Values estimated by a neural network for known or invented materials:

Formula & Symmetry & System & Theory & Work function [eV] \\
\hline
LaRhSb2 & P4/nmm & (101) surface & ML-r²SCAN+rVV10 & 4.35 \\
Sr2PtScO6 & C2/m & (100) surface & ML-r²SCAN & 5.03 \\
V$_3$Ti$_2$N$_4$(1 0 1) slab & C2/m & - & ML-r²SCAN & 3.23 \\
Mn$_3$AlZn$_6$CuGePt$_2$(0001) slab & P$\bar{6}$m2 & - & ML-r²SCAN & 4.49 \\
DySc$_2$S$_4$(1 1 4) slab & Cmcm & - & ML-r²SCAN & 3.65 \\
MoNi$_2$(0 0 1) slab & Pnma & - & ML-r²SCAN & 4.89 \\
CsCl-type ZrZn(1 1 1) slab & - & - & ML-r²SCAN & 3.86 \\
ScPtZr(30$\bar{3}$2) slab & P$\bar{6}$2m & - & ML-r²SCAN & 3.58 \\
CsTi2TaS6 & P-6c2 & (0001) surface & ML-r²SCAN & 1.57 \\
Ti$_3$NbGaGe$_7$(1 1 0) slab & Pmm2 & - & ML-r²SCAN & 4.31 \\
Zr6CuTi2 & I4/mmm & (110) surface & ML-r²SCAN & 3.93 \\
Ba$_6$Bi$_3$O$_2$(0 0 1) slab & I4/mmm & - & ML-r²SCAN+rVV10 & 3.38 \\